Rough figures, taken from calculations and perturbed at random

When an Al substitutional on Hf adjacent to a La substitutional on Hf in baddeleyite-type HfO2 is calculated with approximate HSE06 (remark: the host may rearrange around Al_Hf–La_Hf(0)), the transition level ε(0/2-) measured down from the CBM is 4.28 eV.